Estimates, from a fitted model

For each compound: ML-estimated band gap energy [eV]; ML-estimated formation enthalpy [eV/atom]; ML-estimated bulk modulus B [gigapascals]
C2/m MnSF 2.8 -1.8 59
Ni₀.₈₂Zn₀.₁₈O 3.8 -1.3 185
C0.9Sb0.1 2.3 0.33 91
Nb0.85Ta0.15O2 0.41 -2.8 225
Cs₀.₂Rb₀.₈Cd₄Ga₅Se₁₂ 2.2 -0.79 31.7
Nd1.2Y0.8S3 2.4 -2.4 79
NaInO₀.₇₇Te₁.₂₃ 1.8 -1.1 31.1
ZnO0.9956Br0.0044 3.3 -1.8 141
Cs₂Pb₃C₃O₉F₂ 4.2 -1.8 39.4
Ba1.812H2.618Br0.74Cl0.26 3.1 -1.2 29.0
K3Mg6SiAl9O23 6.5 -3.2 100
MgIrO₂.₇S₀.₃ (R-3, #148) 1.8 -1.7 154
K₂.₄Li₀.₆VO₄ 3.8 -2.4 35.7
HNiPO4 5.0 -1.9 80
Y₄Ge₃S₆O₆ 3.4 -2.3 80
Sn₄ClF₁₁ 4.4 -2.4 30.4
In₀.₄Al₀.₆As 1.8 -0.47 70
Na2MoSO6 4.0 -1.9 32.6
MoS3 1.5 -0.64 35.5
TlCd₃As₂Br₃ 1.9 -0.60 28.4
Ba₂LiBeFe₃O₈ 2.2 -2.3 107
Ga2Cd2Te2Se3 1.9 -0.64 38.4
Zn₀.₉₈Ni₀.₀₂O 3.3 -1.8 142
CsLaSnS₄ 3.0 -1.5 22.0